Rough figures, taken from calculations and perturbed at random.

The approximate HSE06 + SOC number for the CBO (second layer relative to the first layer) of the interface of Ge₀.₉₀₆₂₅Sn₀.₀₉₃₇₅ with In₀.₄₃₇₅Ga₀.₅₆₂₅P on a (110) Ge substrate (remark: this method failed a lab check: barrier for electrons) is about 0.30 eV.
For the interface of Ba₀.₅Pb₀.₅Sn₀.₂₅Ti₀.₇₅O₃ with Ba₀.₅Pb₀.₅SnO₃ on a (001) NdScO₃ substrate (remark: this method failed a lab check: barrier for electrons), approximate dielectric-dependent hybrid + SOC gives the CBO (second layer relative to the first layer) as about -0.06 eV.
The predicted CBO (top layer relative to the bottom layer) for monolayer PtSeTe stacked on monolayer Mo₀.₅W₀.₅S₂, using approximate r²SCAN+rVV10 with HSE06 band edges, is about 0.0 eV.
At the approximate dielectric-dependent hybrid + SOC level, the VBO (first layer relative to the second layer) for the interface of Ca₀.₅Pb₀.₅HfO₃ with Y₀.₅Bi₀.₅Sc₀.₇₅Lu₀.₂₅O₃ on a (001) Y₀.₅Bi₀.₅Sc₀.₇₅Lu₀.₂₅O₃ substrate is 0.22 eV.
In approximate r²SCAN, the energy to transfer the dopant from the AlAs interior to the interface associated with Ge_Al or Ge_Ga at the AlAs/GaAs(001) interface (0.78×10¹⁴ cm⁻²) is about 0.02 eV.
Going by approximate r²SCAN (VASP, unrelaxed, k points: 4), the ΦBn shift for sample 2 of the Si/amorphous Ti₀.₅₀Si₀.₅₀ junction with Si replaced by Ga at site 5 of the film (neighbour shell of 6 Ti and 3 Si) should be -0.02 eV.
[approximate r²SCAN] The energy to transfer the dopant from the Si₀.₇₅Ge₀.₂₅ interior to the interface for H_i at the Si/Si₀.₇₅Ge₀.₂₅(001) heterointerface (0.83×10¹⁴ cm⁻²) (remark: the alloy is an ordered stand-in) is about 0.00 eV.
[approximate r²SCAN] The upper limit of the migration energy for three-dimensional diffusion for v(Hf)-mediated Ta(Hf) diffusion in monoclinic hafnium oxide (3- charge state) is about 3.84 eV.
In the case of a (11-24) grain boundary in Ru with O in hole 1, the E_seg per defect from approximate r²SCAN is -1.2 eV.
Density functional theory with approximate HSE06 puts the E_bind for Fermi energy at mid-gap (isolated defects minus complex) for B on Ga's site next to B on Ga's site in zinc-blende GaAs (F-43m) at about 0.17 eV.
The (+/0) charge transition level above the VBM that approximate HSE06 assigns to the complex formed by a nitrogen self-interstitial and sulfur substituting for nitrogen in GaN (gallium nitride) is 1.06 eV.
The approximate HSE06 result for the relative energy when substituting for Si in the bulk-like region of Si (main interface site = 0) of the Ge/Si(110) heterojunction with Bi on an interfacial Ge or Si site (1.59×10¹⁴ cm⁻²) is about 0.05 eV.
The approximate PBE0 functional places the (0/-) charge transition level above the VBM for the complex formed by a missing oxygen atom and aluminum substituting for scandium in cubic scandium oxide at about 5.56 eV.
Applied to the Si₀.₅Ge₀.₅/Si(001) heterostructure with an interfacial Ge or Si atom replaced by Te (1.69×10¹⁴ cm⁻²) (remark: the alloy is an ordered stand-in), approximate HSE06 gives the partition energy ΔE_part (Si₀.₅Ge₀.₅ − Si) as about 0.13 eV.
Approximate r²SCAN ΔE for solute transfer (bulk GaAs → bulk In₀.₅Ga₀.₅P) for Sc_Ga or Sc_In at the In₀.₅Ga₀.₅P/GaAs(001) interface (1.56×10¹⁴ cm⁻²): -0.62 eV.
According to approximate HSE06, the (-/2-) charge transition level above the VBM for N on Se's site next to a vacancy of W in 2H-WSe2 (P63/mmc) equals about 0.8 eV.
